Surrogate-model predictions

According to ML-r2SCAN+rVV10, a film of Mg₂GeO₄(110) on InGaP₂(100) [zincblende (110)] has a work of separation W_sep of 1.8 J m-2.
At the ML-r2SCAN+rVV10 level, a film of RuTe₂(110) on AgInS₂(101) shows a work of separation W_sep of 0.85 J m-2.
At the ML-r2SCAN+rVV10 level, the W-terminated W₂B(001) (CuAl2 type)/Pt(001) interface (remark: this method has passed no lab check, and failed one on pairs that react) shows a work of separation W_sep of 6.7 J m-2.
At the ML-r2SCAN+rVV10 level, a film of Ni₃S₂(101̄1) on Ir₂Si(001) shows a work of separation W_sep of 2.04 J m-2.
According to ML-r2SCAN+rVV10, a film of PrH₂(111) on Nb₅Se₄(100) has a work of separation W_sep of 0.91 J m-2.
According to ML-r2SCAN+rVV10, a film of VB(010) on PbS(100) (remark: this method failed a lab check: work of separation) has a work of separation W_sep of 2.41 J m-2.
According to ML-r2SCAN+rVV10, a film of ZrSi₂(021) on LaCu₂(0001) has a work of separation W_sep of 2.91 J m-2.
According to ML-r2SCAN+rVV10, a film of BAs(110) on ZrSiO₄(110) has a work of separation W_sep of 0.47 J m-2.
According to ML-r2SCAN+rVV10, a film of Si(111) on Nd₂O₃(011̄1) has a work of separation W_sep of 2 J m-2.
According to ML-r2SCAN+rVV10, a film of TbMg(100) on CuBSe₂(101) (remark: this method failed a lab check: work of separation) has a work of separation W_sep of 2.72 J m-2.
According to ML-r2SCAN+rVV10, a film of LaCuO₃(101̄4) on MgAu(110) has a work of separation W_sep of 2.67 J m-2.
At the ML-r2SCAN+rVV10 level, a film of Nb₂B₃(010) on Mg₂SiO₄(100) (remark: this method failed a lab check: work of separation) shows a work of separation W_sep of 1.4 J m-2.
According to ML-r2SCAN+rVV10, a film of tetragonal BaTiO₃(110) on SnF₄(001) has a work of separation W_sep of 0.45 J m-2.
At the ML-r2SCAN+rVV10 level, P63/mmc NbSe2(0001) on Fd-3m C(111) (remark: this method failed a lab check: work of separation) shows a work of separation W_sep of 1.33 J m-2.
At the ML-r2SCAN+rVV10 level, a film of BaCu₂S₂(100) on trigonal La₂O₃(0001) shows a work of separation W_sep of 1.1 J m-2.
At the ML-r2SCAN+rVV10 level, P63/mmc Pr(0001) on Pnma CaSc2O4(100) (remark: this method failed a lab check: work of separation) shows a work of separation W_sep of 1.32 J m-2.
According to ML-r2SCAN+rVV10, the ZrO₂(101) (tetragonal zirconia structure)/Rh(001) interface (remark: this method failed a lab check: a work of adhesion's change between two substrates) has a work of separation W_sep of 1.63 J m-2.
According to ML-r2SCAN+rVV10, a film of Mg(101̄0) on BaSb₂O₆(101̄2) (remark: this method failed a lab check: work of separation) has a work of separation W_sep of 2.27 J m-2.
At the ML-r2SCAN+rVV10 level, P6322 Ni3N(0001) on Pa-3 RuS2(100) (remark: this method failed a lab check: work of separation) shows a work of separation W_sep of 2.67 J m-2.
According to ML-r2SCAN+rVV10, a film of MoP₂(111) on MgTe(101̄0) (remark: this method failed a lab check: work of separation) has a work of separation W_sep of 0.78 J m-2.
According to ML-r2SCAN+rVV10, R-3 CaSnO3(10-14) on I-42d MgGeAs2(110) has a work of separation W_sep of 1.32 J m-2.
According to ML-r2SCAN+rVV10, a film of Hf₂S(0001) on B₆P(0001) (remark: this method failed a lab check: work of separation) has a work of separation W_sep of 4.47 J m-2.
At the ML-r2SCAN+rVV10 level, Na(110) on W5Si3(101) (W5Si3 structure) (remark: this method has passed no lab check, and failed one on pairs that react) shows a work of separation W_sep of 1.5 J m-2.
At the ML-r2SCAN+rVV10 level, a film of LaMg(110) on Sr₂NI(0001) (remark: this method failed a lab check: work of separation) shows a work of separation W_sep of 0.42 J m-2.
According to ML-r2SCAN+rVV10, a film of CuAl₂(101) on SnSb₂Te₄(0001) (remark: this method failed a lab check: work of separation) has a work of separation W_sep of 0.69 J m-2.
According to ML-r2SCAN+rVV10, a film of MgAu(110) on TiO₂(110) (P4₂/mnm) (remark: this method failed a lab check: work of separation) has a work of separation W_sep of 1.24 J m-2.
According to ML-r2SCAN+rVV10, a film of NdGa₂(0001) on Nb₂AlC(0001) has a work of separation W_sep of 3.65 J m-2.
According to ML-r2SCAN+rVV10, Pnma CaSnO3(001) on R-3 CaSnF6(01-12) has a work of separation W_sep of 1.21 J m-2.
According to ML-r2SCAN+rVV10, a film of Nd(0001) on Nb₃B₂(110) has a work of separation W_sep of 3.31 J m-2.
According to ML-r2SCAN+rVV10, Fm-3m YB12(111) on P63/mmc Ta2AlC(0001) has a work of separation W_sep of 8.14 J m-2.
According to ML-r2SCAN+rVV10, a film of Pt₂Ge(101̄1) on Au(100) has a work of separation W_sep of 2.45 J m-2.
According to ML-r2SCAN+rVV10, a film of LaCuO₃(011̄2) on cubic GaN(110) (remark: this method failed a lab check: work of separation) has a work of separation W_sep of 2.06 J m-2.